Q: What does ML-r2SCAN give for La5S4Br (space group R-3m)?
A: The ρ is 5.7 g/cm³.

Q: What does ML-HSE06 give for Se2SO3F6 (space group P1)?
A: The predicted lowest direct bandgap is 5.4 eV.